compound & symmetry & system & functional & remark & result \\
\hline
Ta & Im-3m & dilute Al dopant & ML-r2SCAN meta-GGA & - & solution energy referenced to the solute's elemental chemical potential -0.41 eV \\
CdKI3 & Pnma & - & ML-HSE06 hybrid DFT & - & high-frequency relative permittivity 4.12 \\
Al2Cu2Cs & C2/m & - & ML-r2SCAN meta-GGA & - & electrical resistivity at 300 K 25.2 uOhm cm \\
CdSe1−xTex (x = 0.875)/MgTe heterojunction on a (110) CdTe substrate & - & - & ML-HSE06 + spin-orbit coupling & this method failed a lab check & CBM of MgTe relative to CdSe0.125Te0.875 1.14 eV \\
amorphous N70Nb14Si16 & - & - & ML-r2SCAN meta-GGA & a learned potential made the glass; the modulus is about 15% above a fully relaxed glass's & modulus of elasticity 123 GPa \\
Be2MgBaSe4 & R-3 & - & ML-r2SCAN+rVV10 & - & G-modulus 27.4 GPa \\
RuIrZnBeLa4O12 & R-3 & - & ML-HSE06 hybrid DFT & - & estimated band gap 1.39 eV \\
Ca2BaP2 & P-3m1 & Se on the P site & ML-HSE06 hybrid DFT & further charges may be stable & transition level ε(+/0) measured from the VBM 2.17 eV \\
Sc6PS2 & C2/m & neutral S vacancy, S-rich & ML-r2SCAN meta-GGA & - & formation energy 4.89 eV \\
InSb & F-43m & Sb self-interstitial & ML-r2SCAN+rVV10 with HSE06 band edges & further charges may be stable & transition level ε(+/0) measured from the VBM 0.28 eV \\
LaSi–β-Ga2O3 (100) interface & - & - & ML-r2SCAN with HSE06 band edges & this method failed a lab check & n-type SBH 0.01 eV \\
glassy Si0.72Y0.18Ti0.1ON0.61 & - & - & ML-r2SCAN meta-GGA & a learned potential made the glass & estimated band gap including tail states 2.27 eV \\
Mg (0001) on top of Al-terminated LiAlO2 (101) & - & - & ML-r2SCAN+rVV10 & this method failed a lab check & separation work 1.35 J/m^2 \\
In2CaS4 & Cccm & Mg on the In site, growth conditions most conducive to defect formation & ML-r2SCAN with HSE06 band edges & further charges may be stable & energy of defect formation with the Fermi level at the gap centre 0.46 eV \\
Nb3Ti13 & Amm2 & - & ML-r2SCAN meta-GGA & - & bulk modulus B 119 GPa \\
PdCr2Ta2 & Pca21 & - & ML-r2SCAN meta-GGA & - & bulk modulus B 189 GPa \\
La3Mg2In & Cmmm & (011) surface & ML-BEEF-vdW, on RPBE's structures & - & BEEF-vdW hydrogen adsorption energy E_ads -0.71 eV \\
Bi16SnO40Ir7 & P1 & - & ML-HSE06 hybrid DFT & - & ΔHf -0.99 eV atom⁻¹ \\
LiMgSbO4 & Pnma & - & ML-HSE06 hybrid DFT & - & estimated band gap 4.55 eV \\
V3Bi2Cs3O12 & R3c & - & ML-r2SCANh & - & estimated band gap 4.40 eV \\
Al (110)/BaAl2O4 (0001) contact & - & - & ML-r2SCAN+rVV10 with HSE06 band edges & this method failed a lab check & n-type SBH 1.01 eV \\
Ba8ZrGe3Te8O8 & I4/mmm & - & ML-HSE06 hybrid DFT & - & estimated band gap 0.80 eV \\
Nb2AgTe4 bilayer & - & - & ML-r2SCAN+rVV10 & this method failed a lab check & work of adhesion (Wad) 0.449 J/m^2 \\
largely disordered Pb3Ti on an a-Al2O3 substrate & - & - & ML-r2SCAN meta-GGA & a learned potential made the glass; this method failed a lab check & WF_eff 3.91 eV \\
glassy Y2O3-Al2O3 (43 mol% Al2O3, balance Y2O3) & - & - & ML-r2SCAN+rVV10 & a learned potential made the glass & modulus of elasticity 119 GPa \\
Fm-3m TiN(100) on R-3m NaYS2(10-14) & - & - & ML-r2SCAN+rVV10 with HSE06 band edges & this method failed a lab check & n-type SBH 0.49 eV \\
GaIn6Al & Amm2 & - & ML-r2SCAN meta-GGA & - & plasma energy 8.71 eV \\
Cd0.125Mg0.875Se0.875Te0.125/In0.125Al0.625Ga0.25Sb heterojunction on a (110) GaAs0.3125Sb0.6875 substrate & - & - & ML-HSE06 + spin-orbit coupling & this method failed a lab check & VBM of Cd0.125Mg0.875Se0.875Te0.125 relative to In0.125Al0.625Ga0.25Sb -2.12 eV \\
cubic GeTe (111) deposited on SrMg2Sb2 (0001) & - & - & ML-r2SCAN+rVV10 & this method failed a lab check & ideal work of separation (W_sep) 0.70 J/m^2 \\
Mn2ZnF6 & P-3 & - & ML-HSE06, on the structure from r2SCAN & - & electronic contribution to the relative permittivity at the HSE06 level 2.32 \\
Bi2S3 & Pnma & F on the S site & ML-HSE06 hybrid DFT & further charges may be stable & transition level ε(+/0) measured from the VBM 1.94 eV \\
Sc(0001) on OsB2(110) (ruthenium diboride structure) & - & - & ML-r2SCAN+rVV10 & this method failed a lab check & separation work 4.75 J/m^2 \\